Nd(OH)2Cl (P21/m); ML-r²SCAN+rVV10; effective mass of holes: 1.8 m_0
double perovskite lanthanum nickel manganite (#14), (1 0 -2) face, from the bulk band edges; ML-r²SCAN+U; E_vac − E_VBM: 5.3 eV